Sc5NiGa2 (space group Pbam); ML-DFT (r2SCAN); FM stabilisation energy against the most favourable competing order 1 meV per magnetic atom